glassy Si0.74B0.14Al0.12O0.51N0.907
functional: ML-r2SCAN+rVV10
remark: a learned potential made the glass
mass per unit volume: 2.78 g/cm3

glassy (Al2O3)0.748(Ta2O5)0.194(ZnO)0.058
functional: ML-r2SCAN+rVV10
remark: a learned potential made the glass
mass per unit volume: 4.67 g/cm3

melt-quenched amorphous Co77Mo13B10
functional: ML-r2SCAN
remark: a learned potential made the glass
mass per unit volume: 8.92 g/cm3

melt-quenched amorphous Fe49Zr27Co24
functional: ML-r2SCAN
remark: a learned potential made the glass
mass per unit volume: 7.58 g/cm3

amorphous Al36W33Si22Mg9 oxide
functional: ML-r2SCAN+rVV10
remark: a learned potential made the glass
mass per unit volume: 4.12 g/cm3

glassy (HfO2)0.777(ZrO2)0.16(La2O3)0.064
functional: ML-r2SCAN+rVV10
remark: a learned potential made the glass
mass per unit volume: 8.46 g/cm3

glassy Ge27Sb40S33
functional: ML-r2SCAN+rVV10
remark: a learned potential made the glass
mass per unit volume: 4.74 g/cm3

amorphous Si51B34Al15 oxide
functional: ML-r2SCAN+rVV10
remark: a learned potential made the glass
mass per unit volume: 2.14 g/cm3

glassy (ZnO)0.853(SnO2)0.132(In2O3)0.015
functional: ML-r2SCAN+rVV10
remark: a learned potential made the glass
mass per unit volume: 5.84 g/cm3

glassy Ge0.6Si0.4O0.8N0.8
functional: ML-r2SCAN+rVV10
remark: a learned potential made the glass
mass per unit volume: 3.85 g/cm3

amorphous Ge29Sb26Te37Se8
functional: ML-r2SCAN+rVV10
remark: a learned potential made the glass
mass per unit volume: 5.62 g/cm3

amorphous As33S24Se43
functional: ML-r2SCAN+rVV10
remark: a learned potential made the glass
mass per unit volume: 3.88 g/cm3

amorphous As21Te52S27
functional: ML-r2SCAN+rVV10
remark: a learned potential made the glass
mass per unit volume: 4.77 g/cm3

glassy As33Sb38S29
functional: ML-r2SCAN+rVV10
remark: a learned potential made the glass
mass per unit volume: 4.81 g/cm3

melt-quenched amorphous W65B16P19
functional: ML-r2SCAN
remark: a learned potential made the glass
mass per unit volume: 15.09 g/cm3

amorphous Te73B27 oxide
functional: ML-r2SCAN+rVV10
remark: a learned potential made the glass
mass per unit volume: 5.02 g/cm3

glassy Ta19Cu15Si66
functional: ML-r2SCAN
remark: a learned potential made the glass
mass per unit volume: 7.09 g/cm3

glassy B0.55Si0.45O1.05N0.45
functional: ML-r2SCAN+rVV10
remark: a learned potential made the glass
mass per unit volume: 2.15 g/cm3

glassy (P2O5)0.835(WO3)0.165
functional: ML-r2SCAN+rVV10
remark: a learned potential made the glass
mass per unit volume: 2.97 g/cm3

amorphous In9Te91
functional: ML-r2SCAN+rVV10
remark: a learned potential made the glass
mass per unit volume: 5.79 g/cm3

glassy In77As13Se10
functional: ML-r2SCAN+rVV10
remark: a learned potential made the glass
mass per unit volume: 6.41 g/cm3

glassy (MgO)0.42(PbO)0.3(TiO2)0.28
functional: ML-r2SCAN+rVV10
remark: a learned potential made the glass
mass per unit volume: 5.55 g/cm3

glassy (Ga2O3)0.22(In2O3)0.199(ZnO)0.383(SnO2)0.199
functional: ML-r2SCAN+rVV10
remark: a learned potential made the glass
mass per unit volume: 6.07 g/cm3

glassy (Nb2O5)0.6(Ta2O5)0.4
functional: ML-r2SCAN+rVV10
remark: a learned potential made the glass
mass per unit volume: 5.38 g/cm3

glassy (WO3)0.671(B2O3)0.114(Y2O3)0.084(HfO2)0.132
functional: ML-r2SCAN+rVV10
remark: a learned potential made the glass
mass per unit volume: 5.40 g/cm3

glassy Si0.75Sr0.25O0.912N0.559
functional: ML-r2SCAN+rVV10
remark: a learned potential made the glass
mass per unit volume: 3.20 g/cm3

amorphous Cr65Ti35 oxide
functional: ML-r2SCAN+rVV10
remark: a learned potential made the glass
mass per unit volume: 4.03 g/cm3

glassy (Al2O3)0.81(Y2O3)0.19
functional: ML-r2SCAN+rVV10
remark: a learned potential made the glass
mass per unit volume: 3.60 g/cm3

glassy (La2O3)0.72(Ga2O3)0.28
functional: ML-r2SCAN+rVV10
remark: a learned potential made the glass
mass per unit volume: 5.98 g/cm3

glassy (HfO2)0.46(ZrO2)0.37(SiO2)0.17
functional: ML-r2SCAN+rVV10
remark: a learned potential made the glass
mass per unit volume: 6.78 g/cm3

glassy (Al2O3)0.387(B2O3)0.294(SiO2)0.319
functional: ML-r2SCAN+rVV10
remark: a learned potential made the glass
mass per unit volume: 2.46 g/cm3

glassy Ge25Si50Sb25 (at.%)
functional: ML-r2SCAN+rVV10
remark: a learned potential made the glass
mass per unit volume: 4.54 g/cm3